Values estimated by a neural network for real and hypothetical materials (not simulated directly)

Task: estimate the ML-r2SCAN result for WNi4 on AlSb(001).
Answer: areal energy density of the interface 0.43 J m⁻²

Task: estimate the ML-r2SCAN result for a LaZn4 contact to CdSe(000-1).
Answer: areal energy density of the interface -0.97 J m⁻²

Q: What does ML-r2SCAN give for GdSi on ZnSe(001)?
A: The areal energy density of the interface is -0.98 J m⁻².

Task: estimate the ML-r2SCAN result for a TiB2 contact to ZnS(110).
Answer: areal energy density of the interface 1.69 J m⁻²

Task: estimate the ML-r2SCAN result for a Ca5Sb3 contact to N-terminated diamond(100).
Answer: areal energy density of the interface 2.21 J m⁻²

Q: What does ML-r2SCAN give for a V3Si contact to InAlP2(110)?
A: The areal energy density of the interface is 0.70 J m⁻².

Task: estimate the ML-r2SCAN result for a CuGa2 contact to ZnTe(001).
Answer: areal energy density of the interface 0.63 J m⁻²

Task: estimate the ML-r2SCAN result for a Pb contact to GaSb(110).
Answer: areal energy density of the interface 0.44 J m⁻²

Task: estimate the ML-r2SCAN result for a MgAu contact to InGaP2(110).
Answer: areal energy density of the interface 0.57 J m⁻²

Task: estimate the ML-r2SCAN result for a V3B2 contact to InGaAs2(001).
Answer: areal energy density of the interface 1.35 J m⁻²

Task: estimate the ML-r2SCAN result for RhGa on GaP(110).
Answer: areal energy density of the interface 1.03 J m⁻²

Task: estimate the ML-r2SCAN result for a ZrGa2 contact to 6H-SiC(000-1).
Answer: areal energy density of the interface 1.90 J m⁻²